Surrogate-model predictions

Compound  Method  Work per unit area to separate the interface into two free surfaces [J/m²]
WSi2(001)/Pt5Se4(001) interface  ML-estimated r2SCAN+rVV10  2.1